Neural-network predictions for real and hypothetical materials (not first-principles results).

Compound & Space group & Functional & Hole eff. mass (ab plane) [m_0] \\
\hline
trigonal LiFe3O2Cl6 & P-3m1 & ML-r2SCAN+U & 1.65 \\
LuCrO4 & I41/a & ML-r2SCAN+U & 3.9 \\
Ag2GaInSe4 & I-4 & ML-r2SCAN+rVV10 & 0.82 \\
tetragonal C29H32Cl4O4 & I-4 & ML-r2SCAN+rVV10 & 22.5 \\
RbNaIn2Br6 & R3 & ML-r2SCAN+rVV10 & 1.88 \\
trigonal Ta4Tl4SnPb3O24 & P-31c & ML-r2SCAN+U & 5.1 \\
tetragonal lanthanum orthoantimonate (LaSbO4) & I41/a & ML-r2SCAN & 6.3 \\
NaNH2 & I-4 & ML-r2SCAN & 6.9 \\
PbMnRb2Cl6 & R3 & ML-r2SCAN+U+rVV10 & 2.05 \\
SrCrIrO6 & P-31c & ML-r2SCAN & 2.71 \\
tetragonal NaMgVO4 & I-4 & ML-r2SCAN & 12.2 \\
tetragonal K2ZrI2Br4 & I4/mmm & ML-r2SCAN+rVV10 & 2.07 \\
trigonal Sr3Sc2AmO9 & P-3m1 & ML-r2SCAN & 3.01 \\
tetragonal Tl2ZnSiSe4 & I-42m & ML-r2SCAN+rVV10 & 0.40 \\
rhombohedral KSr13CaSe12O13 & R-3 & ML-r2SCAN & 5.8 \\
KAsTeO6 & P312 & ML-r2SCAN & 10.4 \\
tetragonal Ra2ZrS4 & I4/mmm & ML-r2SCAN+rVV10 & 1.95 \\
tetragonal Rb2HgSiSe4 & I-42m & ML-r2SCAN+rVV10 & 1.43 \\
rhombohedral ZnGeTe3 & R-3 & ML-r2SCAN+rVV10 & 0.50 \\
rhombohedral ordered Cs0.5Na0.5PbCl3 & R3 & ML-r2SCAN+rVV10 & 0.61 \\
rhombohedral CdGa4P4S & R3m & ML-r2SCAN & 0.41 \\
CsNi2S3 & P-3m1 & ML-r2SCAN+rVV10 & 3.9 \\
rhombohedral ordered Na0.5Rb0.5I & R3m & ML-r2SCAN+rVV10 & 2.21 \\
tetragonal SrGeBr4 & P4/nmm & ML-r2SCAN+rVV10 & 0.50 \\